Estimates from a network trained on simulations for known or invented materials (not first-principles results)

ML-r2SCAN meta-GGA run on MgPdSO6 in P1 finished: m_e* = 2.21 m₀
ML-r2SCAN meta-GGA run on InGaP2 (001) covered by TaRu finished: interfacial energy σ = 0.29 J/m^2
ML-r2SCAN meta-GGA run on ScPd9Zn2 in P4/mmm, #123 finished: E_form = -0.50 eV atom⁻¹
ML-r2SCAN meta-GGA run on ZrSiCo in Imma, (121) surface finished: work function Φ = 4.04 eV
ML-r2SCAN meta-GGA run on crystalline Nb3W/amorphous zirconia (remark: a learned potential made the glass) finished: work of separation with slabs frozen at the interface geometry = 3.38 J/m^2
ML-r2SCAN+rVV10 with HSE06 band edges run on tetragonal germanium dioxide (100) contacted by niobium arsenide (001) (remark: this method failed a lab check) finished: Schottky barrier to the conduction band = 0.06 eV
an ML model of a dielectric-dependent hybrid + SOC run on interface of lanthanum yttrium oxide with LaLu0.75Sc0.25O3 grown on BaTiO3(001) (remark: this method failed a lab check) finished: conduction-band offset (LaSc0.25Lu0.75O3 minus LaYO3) = -0.13 eV
ML-r2SCAN meta-GGA run on Th3Fe14Zr in P-62m, (11-21) surface finished: E_surf = 1.96 J/m^2
ML-r2SCAN meta-GGA run on zinc oxide (0001) covered by tungsten disilicide finished: interfacial energy σ = -0.26 J/m^2
ML-HSE06 hybrid DFT run on (10-14)-oriented Mg3Be4CO2N2 surface in R-3m, #166, from the bulk band edges finished: ionisation energy = 4.00 eV
ML-r2SCAN meta-GGA run on non-crystalline Y-In-Sr-O (cation ratio Y:In:Sr = 39:35:26) (remark: a learned potential made the glass) finished: ε_s = 15.8
ML-HSE06 + SOC run on In0.875Ga0.125As/In0.25Al0.75As on InP(001) (remark: this method failed a lab check) finished: conduction-band offset (In0.25Al0.75As minus In0.875Ga0.125As) = 0.98 eV
ML-r2SCAN meta-GGA run on Pb2Sc4HfS12 in P-1, #2, V_S[0], S-rich limit finished: E_f = 0.96 eV
ML-r2SCAN meta-GGA run on La3DyZn8Ag40 in R3m, (10-14) surface finished: work function Φ = 3.90 eV
ML-r2SCAN+rVV10 run on non-crystalline Mg-Ga-Zr-O (cation ratio Mg:Ga:Zr = 53:39:8) (remark: a learned potential made the glass) finished: Young's modulus of elasticity = 121 GPa
ML-r2SCAN meta-GGA run on Pb on O-terminated diamond(001) finished: interfacial energy σ = -1.76 J/m^2